Estimated by a model fitted to DFT

[ML-predicted HSE06] 4H-SiC, complex of an interstitial vanadium atom and a Ca dopant on a C site (remark: shallow levels aren't counted): (3+/2+) defect level above the top of the valence band = 0.35 eV
[ML-HSE06] zinc-blende AlAs (space group F-43m), Na on Al's site next to Si on Al's site: E_b (positive if bound) for E_F at the VBM = 0.32 eV
[ML-estimated HSE06] cubic Sc2O3, N_i–H_i (remark: shallow levels aren't counted): (3+/2+) defect level above the top of the valence band = 1.49 eV
[ML-HSE06] monoclinic ZrO2, V_O–C_Zr: E_b (positive if bound) for E_F at midgap = 1.45 eV
[ML-predicted HSE06] sapphire (Al2O3), P_O–La_Al: E_b (positive if bound) for La_Al^× + P_O^••••• -> (La_Al-P_O)^••••• = 2.2 eV
[ML-estimated HSE06] monoclinic HfO2 (space group P21/c), Be on Hf's site next to W on Hf's site (remark: shallow levels aren't counted): acceptor ionization energy (0/−) = 3.41 eV
[surrogate HSE06] rutile (TiO2), Mn_i–Ga_Ti: E_b (positive if bound) for Ga_Ti′ + Mn_i^••• -> (Ga_Ti-Mn_i)^•• = 0.52 eV
[ML-HSE06] sinoite (Si2N2O), Sr_Si–Sn_Si: E_b (positive if bound) for Sn_Si^× + Sr_Si^•• -> (Sn_Si-Sr_Si)^•• = 0.44 eV
[ML-predicted HSE06] zircon (ZrSiO4), Y_Si–Sc_Zr (remark: shallow levels aren't counted): (2+/+) defect level above the top of the valence band = 0.01 eV
[surrogate HSE06] CaF2 (space group Fm-3m), Sn on Ca's site next to a vacancy of Ca (remark: shallow levels aren't counted): (3−/4−) defect level above the top of the valence band = 9.07 eV
[ML-predicted HSE06] wurtzite GaN (space group P63mc), Ti on Ga's site next to interstitial H (remark: shallow levels aren't counted): (2+/0) defect level below the bottom of the conduction band = 1.15 eV
[ML-HSE06] monoclinic Ga2O3, K_i–Mn_Ga: E_b (positive if bound) for Fermi level at the host's own trapped hole's level = -0.6 eV
[surrogate HSE06] diamond-cubic Ge, Fe_i–Sn_Ge: E_b (positive if bound) for Sn_Ge^× + Fe_i^× -> (Sn_Ge-Fe_i)^× = 0 eV
[ML-estimated HSE06] cubic Y2O3, Ti_Y–B_Y (remark: shallow levels aren't counted): (+/0) defect level above the top of the valence band = 3.86 eV
[estimated HSE06] wurtzite AlN (space group P63mc), As on N's site next to interstitial Cr (remark: shallow levels aren't counted): acceptor ionization energy (0/−) = 5.31 eV
[ML-estimated HSE06] α-quartz GeO2 (space group P3121), Zr on Ge's site next to Zr on Ge's site: E_b (positive if bound) for Zr_Ge^× + Zr_Ge^• -> (Zr_Ge-Zr_Ge)^• = 0.43 eV
[ML-predicted HSE06] InGaZnO4 (space group P2/m), V_O–Si_Zn, ordered alloy: E_b (positive if bound) for neutral pair from neutral constituents = -0.49 eV
[ML-predicted HSE06] alpha-SnO, W_Sn–Mg_Sn: E_b (positive if bound) for E_F at the VBM = 0.24 eV
[ML-estimated HSE06] A-La2O3, Hf_La–C_La (remark: shallow levels aren't counted): (2−/3−) defect level above the top of the valence band = 4.24 eV
[ML-predicted HSE06] c-Si, Mn_i–O_Si: E_b (positive if bound) for O_Si′ + Mn_i^× -> (O_Si-Mn_i)′ = 2.14 eV
[estimated HSE06] β-Si3N4 (space group P63/m), Sn_Si–Li_Si (remark: shallow levels aren't counted): (2−/3−) defect level above the top of the valence band = 2.6 eV
[ML-estimated HSE06] cubic BAs (space group F-43m), F on As's site next to interstitial Mn (remark: shallow levels aren't counted): (+/0) defect level above the top of the valence band = 0.7 eV
[estimated HSE06] zinc-blende CdTe (space group F-43m), Hf on Cd's site next to Re on Cd's site: E_b (positive if bound) for Hf_Cd^•• + Re_Cd^• -> (Hf_Cd-Re_Cd)^••• = -0.41 eV
[ML-HSE06] ordered Hf0.5Zr0.5O2 (space group Pc), Sc_Hf–Cd_Hf, ordered alloy (remark: shallow levels aren't counted): (+/0) defect level above the top of the valence band = 0.56 eV
[estimated HSE06] α-quartz SiO2 (space group P3221), Zr_Si–Be_Si (remark: shallow levels aren't counted): acceptor ionization energy (0/−) = 2.66 eV
[ML-estimated HSE06] zinc-blende InP (space group F-43m), H_i–W_In (remark: shallow levels aren't counted): (+/0) defect level above the top of the valence band = 1.18 eV
[ML-predicted HSE06] zinc-blende ZnSe, Re_Zn–Ga_Zn: E_b (positive if bound) for E_F at midgap = -0.18 eV
[ML-HSE06] cubic diamond (C), Cu_i–I_C: E_b (positive if bound) for I_C^• + Cu_i^× -> (I_C-Cu_i)^• = 2.09 eV
[ML-HSE06] zircon-type HfSiO4 (space group I41/amd), Pd diffusing interstitially, charge state +3: migration barrier = 1.01 eV
[ML-predicted HSE06] zinc-blende Si0.5Ge0.5 (space group F-43m), Be_i–B_Si, ordered alloy: E_b (positive if bound) for B_Si′ + Be_i^× -> (B_Si-Be_i)′ = 0.27 eV
[surrogate r2SCAN] bixbyite In2O3 (space group Ia-3), Ge diffusing interstitially, charge state +2: migration barrier = 1.39 eV
[ML-r2SCAN] zinc-blende ZnTe (space group F-43m), As diffusing interstitially, charge state +1: migration barrier = 0.38 eV